Pb5O2Br6 bilayer
functional: ML-r2SCAN+rVV10
remark: this method failed a lab check
work of separation W_sep: 0.275 J/m²